compound	symmetry	theory	CBM effective mass [mₑ]
K2GaAgAs2	R-3c	ML-r2SCAN+rVV10	0.16